Surrogate-model predictions

[ML-estimated r2SCAN+rVV10] Fd-3m MgRh2O4(110) on R-3m B6P(10-11): interfacial work of separation = 3.88 J m-2